Crystal  Symmetry  Theory  Static dielectric constant
bismuth vanadate  Cm, #8  ML-r2SCAN  30.9